Surrogate-model predictions for materials that may not exist.

We ran ML-r2SCAN+rVV10 on Al27SbP26 (F-43m) and found that its bulk modulus B0 is 90 GPa.
When MgY₂Sb₂Te (Immm) is calculated with ML-DFT (r2SCAN), the bulk modulus B0 is 56 GPa.